Estimates, from a fitted model

compound | ML-estimated mean atomic volume [Å³]
LiZnF3, 10.26
Eu3V3O, 22.5
SrNb3HgSb8, 24.6
NaGeTlS4, 25.2
Tl2Ni3 [P6_3/mmc, No. 194], 15.69
Ag3As, 17.70
SeOCl2, 24.5
In1.316Al0.564Sb0.112S3, 22.8